These calculated values have been blurred a little, so none is exact.

Approximate r2SCAN puts the lowest energy found relative to the nearest pair (charge 0, 4.37 Å apart) for the C–Si complex (C_{N}–Si_{Al}) in AlN at 0.9 eV.
Approximate HSE06 predicts the migration barrier (within the (1 0 0) plane) for interstitial P diffusion in monoclinic HfO2 (charge state +5) to be 2.98 eV.
With approximate r²SCAN (VASP, relaxed, k points: 3), the segregation energy from the bulk for As for Ge in the film (site 24, with 7 Ti as neighbours) at a contact of amorphous Ti0.50(Si,Ge)0.50 on Si0.5Ge0.5, wide sample 6 is about -1.62 eV.
The approximate r2SCAN prediction for the migration barrier (within the (1 0 0) plane) of interstitial He diffusion in monoclinic ZrO2 (charge state 0) is 2.17 eV.
For the O–O complex (O_{N}–O_{N}) in β-Si3N4 (#176), we find the approximate r2SCAN transition level above valence band (+2/0) to be about 2.7 eV.
For interstitial Ni diffusion in bixbyite Sc2O3 (charge state +2, unpaired electrons: 2), the approximate r2SCAN migration barrier (in all three dimensions) is about 1.68 eV.
